Output of a DFT surrogate for materials that may not exist

When Zn3PdBa [#107] is calculated with ML-r2SCAN meta-GGA, the elastic constant C66 is 5.6 GPa.

We ran ML-r2SCAN+rVV10 on C8Cl7EuO9Se [#2] and found that its elastic constant C66 is 6.5 GPa.

When Ga4Co5Mn [#12] is calculated with ML-r2SCAN meta-GGA, the elastic constant C66 is 115.4 GPa.

We ran ML-r2SCAN meta-GGA on Ag2Ni9Co4Al10 [#2] and found that its elastic constant C66 is 96.9 GPa.

When MoRb2Cl4 [#139] is calculated with ML-r2SCAN+U+rVV10, the elastic constant C66 is 5.8 GPa.

When Ni2Ca3S7 [#19] is calculated with ML-r2SCAN+U, the elastic constant C66 is 28.2 GPa.

When W3Cr3YSm2Ca3O18 [#7] is calculated with ML-r2SCAN+U, the elastic constant C66 is 96.2 GPa.

We ran ML-r2SCAN meta-GGA on AlAu5Zn4 [Amm2] and found that its elastic constant C66 is 40.2 GPa.